A fitted model's guesses (not simulated directly).

When R-3m Bi(0001) on P-3m1 Pr2O2Se(0001) is calculated with ML-r2SCAN+rVV10 with HSE06 band edges (remark: this method failed a lab check; 4f levels left out), the Schottky barrier to the conduction band is 1.93 eV. We ran ML-r²SCAN on Nb4Si3 (#62) and found that its predicted E_gap is 0.00 eV. We ran ML-r2SCAN+rVV10 on single-layer SnSe2/ZrSiSe and found that its work per unit area to rigidly separate the interface is 0.25 J/m2. When an isolated Bi solute atom in bcc Au is calculated with ML-r²SCAN, the impurity solution energy relative to its pure element is 0.71 eV. We ran ML-r2SCAN+rVV10 on the NaSmTe2(0001) surface (#166) and found that its surface energy σ is 0.45 J/m2. We ran ML-r²SCAN on the Zr2Re3Cu(0001) surface (#166) and found that its surface energy σ is 2.50 J/m2. We ran ML-r²SCAN on LaPd6Si3 (#11) and found that its bulk modulus B0 is 144 GPa. We ran ML-r²SCAN on LiBTeO5 (#9) and found that its shear modulus G is 79 GPa. When Ir2P on CdZnTe2(110) is calculated with ML-r²SCAN, the energy per unit interface area is 0.99 J/m2. We ran ML-r2SCAN+rVV10 on Bi2GeTe4(0001)/CdSnAs2(110) (remark: this method failed a lab check) and found that its work per unit area to separate the interface into two free surfaces is 0.30 J/m2. When S on Zn's site in Zn5Se4S (R3m) is calculated with ML-DD-RSH-CAM (remark: further charges may be stable), the transition level ε(1+/0) measured from the VBM is 0.66 eV. We ran ML-r²SCAN on YHf2Ga9 (#123) and found that its enthalpy of formation is -0.43 eV/atom. When a-Si0.6Ca0.4O0.97P0.42 on top of 4H-SiC is calculated with ML-r2SCAN with hybrid band edges (remark: a learned potential made the glass; this method failed a lab check), the electron tunneling barrier is 1.63 eV. When Sr4H16N2O8S2Zn (C2/m) is calculated with ML-r2SCAN+rVV10, the average electron effective mass is 0.46 m_e. When ScPtSb (F-43m) is calculated with ML-HSE06, the optical permittivity ε_opt is 14.6. When interstitial Ga in HfGeO4 (I41/a) is calculated with an ML model of the study of a defect (r2SCAN, against HSE06's band edges) (remark: further charges may be stable), the mid-gap defect formation energy in the most favourable chemical-potential limit is 4.65 eV. When the CaYCuZn(100) surface (#2) is calculated with ML-r²SCAN, the work function φ is 2.93 eV. We ran ML-r2SCAN+rVV10 on NiSi(001)/BaZnO2(01-12) (remark: this method failed a lab check) and found that its work per unit area to separate the interface into two free surfaces is 2.27 J/m2. When Mg(NH3)2Cl2 (#35) is calculated with ML-HSE06, the predicted E_gap is 6.35 eV. When single-layer MoS2/Cd(0001) is calculated with ML-r2SCAN+rVV10 with HSE06 band edges (remark: this method failed a lab check), the Schottky barrier to the conduction band is 0.23 eV. We ran ML-r²SCAN on the (021) surface of HoNiSi2 (Cmcm) and found that its work function φ is 3.49 eV. We ran ML-r2SCAN+rVV10 on the Ca2ZnAl(111) surface (#225) and found that its work function φ is 2.93 eV. We ran ML-r²SCAN on amorphous Ta52Ga26Ti13Si9 oxide (remark: a learned potential made the glass) and found that its ε(0) is 14.6. We ran ML-r2SCAN+U on the HfVO4(001) surface (#12) (from the bulk band edges) and found that its ionization energy is 6.33 eV.